Rough figures, taken from calculations and perturbed at random.

For the conduction band offset (InGaO3 relative to InN) for P63/mmc InGaO3(11-20) on P63mc InN(11-20), the approximate r2SCAN+rVV10 with HSE06 band edges value is about 1.7 eV.
Approximate r2SCAN+rVV10 with HSE06 band edges predicts the conduction band offset (Ba2ZrS4 relative to MoSe2) for the Ruddlesden-Popper Ba2ZrS4(110)/hexagonal MoSe2(0001) interface to be about -0.79 eV.
At the approximate r2SCAN+rVV10 with HSE06 band edges level, the conduction band offset (GaP relative to AgAlSe2) for the cubic GaP(100)/tetragonal AgAlSe2(101) interface is about 1.27 eV.
The conduction band offset (CdSe relative to SrMg2Bi2) obtained with approximate r2SCAN+rVV10 with HSE06 band edges for F-43m CdSe(110) on P-3m1 SrMg2Bi2(0001) is -0.64 eV.
Applied to R-3m Bi2Te3(0001) on P-3m1 Ge2Sb2Te5(0001), approximate r2SCAN+rVV10 with HSE06 band edges gives the conduction band offset (Bi2Te3 relative to Ge2Sb2Te5) as about -0.7 eV.
Density functional theory with approximate r2SCAN+rVV10 with HSE06 band edges puts the conduction band offset (Cu2CdGeTe4 relative to MoS2) for the stannite Cu2CdGeTe4(103)/hexagonal MoS2(0001) interface at 0.0 eV.
Modelling the tetragonal InGaP2(100) [zincblende (110)]/cubic RuSi(110) interface with approximate r2SCAN+rVV10 with HSE06 band edges, one finds that the conduction band offset (InGaP2 relative to RuSi) is 0.79 eV.
For Pna21 CdP2(100) on F-43m ZnTe(110), the approximate r2SCAN+rVV10 with HSE06 band edges conduction band offset (CdP2 relative to ZnTe) is about 0.6 eV.
In the case of the cubic BAs(110)/orthorhombic SrSnO3(001) interface, the conduction band offset (BAs relative to SrSnO3) from approximate r2SCAN+rVV10 with HSE06 band edges is 1.79 eV.
According to approximate r2SCAN+rVV10 with HSE06 band edges, the conduction band offset (V2O5 relative to ScVO4) for the monoclinic V2O5(001)/tetragonal ScVO4(100) interface equals -2.90 eV.
With approximate r2SCAN+rVV10 with HSE06 band edges, the conduction band offset (MgO relative to BaZnF4) for the rock-salt MgO(100)/orthorhombic BaZnF4(010) interface is about 3.41 eV.
